Estimates for ideal, clean interfaces

We ran surrogate r2SCAN+rVV10 on Fe3Si(100) on a CsCl(100) substrate (remark: this method failed a lab check: work of separation) and found that its separation work is 0.65 J m-2.